Calculated results with some random noise added

When Sn on Hf's site next to Ta on Hf's site in monoclinic HfO2 in P21/c is calculated with approximate DFT-HSE06 (remark: some electrons of Sn_Hf–Ta_Hf(-3) may be the host's own), the pairing energy (> 0 is attractive) for Sn(Hf)⁻² + Ta(Hf)⁻¹ ⇌ (Sn(Hf)–Ta(Hf))⁻³ is -0.35 eV.